# Output of a DFT surrogate for materials that may not exist (not first-principles results)

ML-r²SCAN run on monoclinic Ti(TeO₃)₂ (space group P2₁/c), evaluated at temperature T = 300 K finished: κ_L (isotopically pure) = 1.69 W/m·K
ML-r²SCAN run on MnSe2O5 (space group C2/c), neutral O vacancy, O-rich finished: ΔE_f = 2.25 eV